Machine-learning estimates, not calculations

Fm-3m Au(111)/Fm-3m ThO2(111) interface / ML-r2SCAN+rVV10 (remark: this method failed a lab check: work of separation) / W_sep: 0.85 J m-2
Cmcm TiSi2(010) on Pm-3m TbHg(111) / ML-r2SCAN+rVV10 / W_sep: 2.78 J m-2
Pnma GdScO3(001)/R-3m CaCN2(11-20) interface / ML-r2SCAN+rVV10 / W_sep: 1.55 J m-2
Fm-3m Ir(100)/Pm-3m TbHg(100) interface / ML-r2SCAN+rVV10 / W_sep: 4.85 J m-2
P63/mmc Ti(0001) on Fm-3m Mg2Si(110) / ML-r2SCAN+rVV10 (remark: this method failed a lab check: work of separation) / W_sep: 2.61 J m-2
Pnma Cr3C2(100)/Fm-3m HgF2(100) interface / ML-r2SCAN+rVV10 (remark: this method failed a lab check: work of separation) / W_sep: 3.73 J m-2
Im-3m Ir3Ge7(110) on Pnnm In4Te3(010) / ML-r2SCAN+rVV10 (remark: this method failed a lab check: work of separation) / W_sep: 0.84 J m-2
P63/mcm Y5Ge3(0001)/P-6m2 TaN(10-10) interface / ML-r2SCAN+rVV10 / W_sep: 1.92 J m-2
Fd-3m LaRh2(110)/Pm-3n Nb3Sn(100) interface / ML-r2SCAN+rVV10 / W_sep: 4.03 J m-2
P-4m2 InGaAs2(100) [zincblende (110)]/Pnma Sr3GeO(100) interface / ML-r2SCAN+rVV10 / W_sep: 1.17 J m-2
Fm-3m SnTe(110)/Pn-3m SiC2N4(100) interface / ML-r2SCAN+rVV10 / W_sep: 0.67 J m-2
P-6m2 WC(10-10) on Pnma BiCuS2(001) / ML-r2SCAN+rVV10 (remark: this method failed a lab check: work of separation) / W_sep: 1.28 J m-2